Machine-learning estimates, not calculations

Task: estimate the ML-HSE06 result for C on N's site next to Ga on N's site in wurtzite AlN (space group P63mc) (remark: shallow levels aren't counted).
Answer: transition level below conduction band (+2/+1) 4.13 eV

Task: estimate the ML-HSE06 result for the hafnium-tin pair (Hf_i–Sn_Hf) in ferroelectric orthorhombic hafnia (remark: shallow levels aren't counted).
Answer: transition level below conduction band (-3/-4) 0.5 eV

Q: What does ML-estimated HSE06 give for the lutetium-aluminum pair (Lu_C–Al_Si) in 4H-silicon carbide (remark: shallow levels aren't counted)?
A: The transition level below conduction band (+1/0) is 1.8 eV.